Surrogate-model predictions

formula; method; remark; work of separation [J/m²]
cubic Mg2Si(111) covered by hexagonal ZnO(10-10); ML-r²SCAN+rVV10; -; 1.7
trigonal SrMg2Bi2(0001) covered by cubic InP(110); ML-r²SCAN+rVV10; -; 0.8
orthorhombic ZrSi(111) covered by CsCl-type VTc(100); ML-r²SCAN+rVV10; -; 4.3
cubic MgAl2O4(100) covered by 3C-Ag(110); ML-r²SCAN+rVV10; this method failed a lab check: work of separation; 1.1
P63/mcm Ti5Si3(10-10) on P4/mmm TiAl(110); ML-r²SCAN+rVV10; -; 3.5
orthorhombic AlGaN2(010) [wurtzite (10-10)] covered by rhombohedral Ti5Al2C3(0001); ML-r²SCAN+rVV10; this method failed a lab check: work of separation; 4
orthorhombic RuP2(010) covered by A-Nd2O3(0001); ML-r²SCAN+rVV10; -; 1
monoclinic Pb2O3(10-2) covered by orthorhombic IrSi(011); ML-r²SCAN+rVV10; this method failed a lab check: work of separation; 2.4
Fm-3m Ca(111) on P6/mmm YSi2(10-11); ML-r²SCAN+rVV10; -; 1.6
TiAl-terminated Ti3AlC(111) (antiperovskite structure)–Bi(0001) interface; ML-r²SCAN+rVV10; this method has passed no lab check, and failed one on pairs that react; 1.5
tetragonal Sn(100) covered by hexagonal Cr2AlC(10-10); ML-r²SCAN+rVV10; -; 1.5
monoclinic TaTe2(20-1) covered by fcc Cu(100); ML-r²SCAN+rVV10; -; 1.3